Compound & Symmetry & Theory & Result \\
\hline
Al$_3$CuPd & Cmcm, no. 63 & ML-r2SCAN, quasi-harmonic to first order & direction-averaged linear expansion coefficient α$_L$(300 K) computed with the r2SCAN functional 12.8 ppm/°C \\
TaMnO$_2$ & Pc, no. 7 & ML-r²SCAN & orientation-averaged linear expansion coefficient α(300 K) 6.1 ppm/°C \\
WZrMg$_2$O$_7$ & P4$_1$22, no. 91 & ML-r²SCAN & orientation-averaged linear expansion coefficient α(300 K) 6.8 ppm/°C \\
AgSr$_6$N & C2/m, no. 12 & ML-r2SCAN, quasi-harmonic to first order & direction-averaged linear expansion coefficient α$_L$(300 K) computed with the r2SCAN functional 17.2 ppm/°C \\